Estimates for ideal, clean interfaces

TiO2(100) (P4_2/mnm) on AgAlSe2(101) | ML-predicted r2SCAN+rVV10 | ideal work of separation 0.5 J/m²
Ta2N(10-10) on Ti5Si3(10-10) | ML-predicted r2SCAN+rVV10 | ideal work of separation 4.86 J/m²